Estimates, from a fitted model

# ML-estimated bulk modulus [GPa]; ML-estimated shear modulus [GPa]; ML-estimated formation enthalpy per atom [eV per atom]; ML-estimated indentation hardness [GPa]; ML-estimated room-temperature thermal conductivity [W/(m K)]
CsTi0.14S1.86O6 is 18.7 12.2 -1.8 2.69 1.59
cubic Al2Zr0.3Ti2.7ZnO (Fd-3m) is 148 91 -1.1 8.1 3.66
H2I2MnSe is 14.3 7.7 -0.46 0.94 1.27
Li2TeCrS6 is 30.0 18.1 -0.72 2.16 1.29
CaF7LiMg2 is 79 39.6 -3.8 2.85 3.15
Ca2NiH6 is 56 41.9 -0.48 3.72 27.4
orthorhombic Ca2MnY0.31Ga0.69O5 (Pnma) is 131 56 -2.8 8.0 3.08
C3V7 is 238 114 -0.50 11.8 21.2